Keep in mind that the ML-estimated ionisation potential of Pb3P4 is 4.4 eV.